Learned estimates of DFT results for real and hypothetical materials

| Compound | Method | Density [g/cm³] |
|---|---|---|
| glassy Ge–Sb–Te (8 at.% Ge, 40 at.% Sb and 52 at.% Te) | an ML model of a learned potential | 5.94 |
| glassy As–Sb–Se–S (14 at.% As, 7 at.% Sb, 63 at.% Se and 16 at.% S) | an ML model of a learned potential | 4.06 |
| glassy Ge–Sb–S (27 at.% Ge, 20 at.% Sb and 53 at.% S) | an ML model of a learned potential | 3.72 |
| glassy Ge–Sb–Te–S (17 at.% Ge, 19 at.% Sb, 10 at.% Te and 54 at.% S) | an ML model of a learned potential | 3.65 |
| amorphous Sb76Ta24 oxide | an ML model of a learned potential | 5.02 |
| glassy Ge–Te–Se (17 at.% Ge, 42 at.% Te and 41 at.% Se) | an ML model of a learned potential | 4.76 |
| glassy Sb–Se (18 at.% Sb and 82 at.% Se) | an ML model of a learned potential | 4.69 |
| amorphous Si57Sr37Mg6 oxynitride with 40% N | an ML model of a learned potential | 3.51 |
| amorphous S56Y44 oxide | an ML model of a learned potential | 3.80 |
| glassy Ge–N–Te (19 at.% Ge, 34 at.% N and 47 at.% Te) | an ML model of a learned potential | 4.82 |
| amorphous Ge9Ga9Se82 | an ML model of a learned potential | 4.17 |
| amorphous Sb75Al19Ta6 oxide | an ML model of a learned potential | 4.41 |